{"compound": "SrBi2S4", "space_group": "P21/c", "method": "ML-r2SCAN", "mean lattice thermal conductivity with one isotope of each element at 300 K by the Boltzmann equation in r2SCAN [W/(m K)]": 0.91}
{"compound": "amorphous Mg0.6Ho0.4O1.2 on GaN", "method": "ML-r2SCAN with hybrid band edges", "remark": "a learned potential made the glass; this method failed a lab check; 4f levels left out", "electron barrier [eV]": 1.09}
{"compound": "niobium magnesium ruthenium boride Nb2MgRu5B2", "space_group": "#127", "method": "ML-r2SCAN", "estimated band gap [eV]": 0.00}
{"compound": "monolayer GaS on Os(0001)", "method": "ML-r2SCAN+rVV10", "unrelaxed work of separation [J/m²]": 1.03}